Learned estimates of DFT results for materials that may not exist:

Ga3 La2 Ni1 P4 (No. 115) by ML-r²SCAN => magnetic polarization J 0.024 T
Ni1 O6 Pd1 Sr3 (No. 167) by ML-r²SCAN+U => vibrational contribution to the free energy at 298 K 22 meV per atom
CaSnGeO5 (C2/c) by ML-r²SCAN shifted to the HSE06 gap => Δn at 589 nm 0.036
amorphous Si70Ta30 oxide by ML-r²SCAN+rVV10 (remark: a learned potential made the glass) => average nearest-neighbor bond length 1.734 Å